Estimates for ideal, clean interfaces

P63/m Ti3Se4(11-20)/Pnma Pt2Ge3(001) interface; estimated r2SCAN+rVV10; W_sep 0.97 J m-2
Pm-3m TmAu(111)/Pm-3m LiTl(110) interface; estimated r2SCAN+rVV10; W_sep 1.61 J m-2
Pnma titanium monoboride (001)/P63/mmc ruthenium(10-10) interface; estimated r2SCAN+rVV10; W_sep 5.35 J m-2
P63/mmc Ti(10-11) on Pna21 ZnSiN2(010); estimated r2SCAN+rVV10 (remark: this method failed a lab check: work of separation); W_sep 3.51 J m-2
Pnma iridium monosilicide (101)/I4/mmm SrGa4(101) interface; estimated r2SCAN+rVV10; W_sep 2.07 J m-2
P3121 GaAsO4(0001) on R-3c Ga2O3(0001); estimated r2SCAN+rVV10; W_sep 2.41 J m-2
Fm-3m gold(111)/I4/mcm pentaniobium trisilicide (100) interface; estimated r2SCAN+rVV10; W_sep 3.44 J m-2
P42/mnm dititanium nitride (110)/I-4 boron arsenate (100) interface; estimated r2SCAN+rVV10 (remark: this method failed a lab check: work of separation); W_sep 3.61 J m-2
Fm-3m rhodium(100)/Pm-3m LaPd3(110) interface; estimated r2SCAN+rVV10; W_sep 3.73 J m-2
P63/mmc Sm(0001) on P-62m CaAgP(10-10); estimated r2SCAN+rVV10 (remark: this method failed a lab check: work of separation); W_sep 2.25 J m-2
Fd-3m YNi2(100) on Pm-3m PdCu3(100); estimated r2SCAN+rVV10; W_sep 3.54 J m-2
P-6m2 gallium selenide (0001)/Fm-3m rubidium bromide (110) interface; estimated r2SCAN+rVV10; W_sep 0.18 J m-2
P4/mbm Mo3B2(110)/R-3m PtCoO2(0001) interface; estimated r2SCAN+rVV10; W_sep 6.67 J m-2
I41/amd tin(110)/I4/mmm La2BiO2(103) interface; estimated r2SCAN+rVV10; W_sep 0.87 J m-2
I41md NbP(103) on P4/mmm TiAl(001); estimated r2SCAN+rVV10; W_sep 4.7 J m-2
I4/mcm copper dialuminide (110)/I4/mmm indium(101) interface; estimated r2SCAN+rVV10; W_sep 1.39 J m-2